Machine-learning estimates, not calculations

compound; case; method; binding energy (positive if they attract) (Fermi level at the host's own trapped hole's level) [eV]
c-In2O3; complex of a Sn atom occupying an In lattice site and the C interstitial; estimated HSE; -1.54